Approximate values: calculated results with some random noise added.

Here the hole barrier for P63/mmc Ti2AlN(0001) on Pn-3m Cu2O(111) (remark: this method failed a lab check: a barrier's change between two metals on one substrate) is given by approximate r2SCAN+rVV10 with HSE06 band edges as about 1.52 eV.
In the approximate HSE06 description of O in an interfacial interstitial site of the Ge-on-Si(111) heterostructure (sheet concentration of 1.95×10¹⁴ atoms/cm²), the shift of the band offsets (Ge less Si) is -0.02 eV.
The transition level below conduction band (+5/+1) for C on O's site next to Si on Ga's site in beta-Ga2O3 (C2/m) (remark: C_O–Si_Ga(+5) may not be converged), according to approximate HSE06, is 2.5 eV.
Property: top of the highest hop in which the guest moves; system: migration of the Fe_Y–V_Y pair in rhombohedral yttrium oxyfluoride (R3̄m, no. 166, charge state -3, unpaired electrons: 5); approximate HSE06 value: 2.26 eV.
